Machine-learning estimates for real and hypothetical materials (not simulated directly).

cubic La2InIrO6 (Fm-3m) / ML-r²SCAN / cohesive energy with SOC: 5.81 eV per atom
tetragonal Ta2CrZn5B2 (P4/mbm) / ML-r²SCAN / cohesive energy with SOC: 3.97 eV per atom
FeCoH10PbSN14 (P-3m1) / ML-r²SCAN+rVV10 / cohesive energy with SOC: 3.70 eV per atom
tetragonal YRuIrB2 (I-4m2) / ML-r²SCAN / cohesive energy with SOC: 6.49 eV per atom
Ba3In2Si2 (C2/m) / ML-r²SCAN / cohesive energy with SOC: 3.34 eV per atom
monoclinic ordered Li0.6Rb0.4I (C2/m) / ML-r²SCAN+rVV10 / cohesive energy with SOC: 2.71 eV per atom
HfMoAu (Imma) / ML-r²SCAN / cohesive energy with SOC: 5.37 eV per atom
tetragonal Zr4RhCu (P4/mmm) / ML-r²SCAN / cohesive energy with SOC: 5.65 eV per atom
orthorhombic Mn5Tc3Pd3Rh (Amm2) / ML-r²SCAN / cohesive energy with SOC: 4.55 eV per atom
orthorhombic ordered Cs2Ga0.5Al0.5Bi2 (Pnma) / ML-r²SCAN+rVV10 / cohesive energy with SOC: 2.24 eV per atom
tetragonal NiGe3 (P4/mmm) / ML-r²SCAN / cohesive energy with SOC: 3.90 eV per atom
monoclinic SbIrPo (P21/c) / ML-r²SCAN+rVV10 / cohesive energy with SOC: 3.99 eV per atom
MgIn2Sn (P4/mmm) / ML-r²SCAN / cohesive energy with SOC: 2.30 eV per atom
orthorhombic LaNiCoPt (Pmmm) / ML-r²SCAN / cohesive energy with SOC: 4.95 eV per atom
CTe2S6 (R3) / ML-r²SCAN+rVV10 / cohesive energy with SOC: 3.22 eV per atom
trigonal Ga3Sn2Ge2Pt4 (P-3m1) / ML-r²SCAN / cohesive energy with SOC: 4.29 eV per atom
trigonal Sc3CoSb (P3m1) / ML-r²SCAN / cohesive energy with SOC: 4.38 eV per atom
tetragonal ordered NbW0.25Mo0.75 (P4/mmm) / ML-r²SCAN / cohesive energy with SOC: 6.38 eV per atom
cubic RuPd7 (Fm-3m) / ML-r²SCAN / cohesive energy with SOC: 4.28 eV per atom
Ag3Ir4Sn13 (Pm-3n) / ML-r²SCAN / cohesive energy with SOC: 3.82 eV per atom
orthorhombic CsScZnTe3 (Cmcm) / ML-r²SCAN+rVV10 / cohesive energy with SOC: 3.40 eV per atom
monoclinic ordered Rb0.25Cs0.25Na0.5I (P2/m) / ML-r²SCAN+rVV10 / cohesive energy with SOC: 2.62 eV per atom
orthorhombic Cs3TeI (Pnma) / ML-r²SCAN+rVV10 / cohesive energy with SOC: 2.56 eV per atom
Sc6SrO12 (R-3) / ML-r²SCAN / cohesive energy with SOC: 6.45 eV per atom
Bi2MgS4 (Fd-3m) / ML-r²SCAN+rVV10 / cohesive energy with SOC: 3.26 eV per atom
LiAcSeS (I4/mmm) / ML-r²SCAN / cohesive energy with SOC: 4.72 eV per atom
tetragonal ZrNiIrAs2 (I-4m2) / ML-r²SCAN / cohesive energy with SOC: 5.03 eV per atom
orthorhombic Ag2GeTe2S (Imm2) / ML-r²SCAN / cohesive energy with SOC: 2.91 eV per atom
tetragonal Tl(IF5)2(HF2) (I4/mcm) / ML-r²SCAN / cohesive energy with SOC: 2.73 eV per atom
hexagonal NbWSe4 (P-6m2) / ML-r²SCAN / cohesive energy with SOC: 4.80 eV per atom
rhombohedral LiTl2Al3F12 (R-3m) / ML-r²SCAN / cohesive energy with SOC: 4.82 eV per atom
monoclinic Mg2Pt6GaSn (C2/m) / ML-r²SCAN / cohesive energy with SOC: 4.60 eV per atom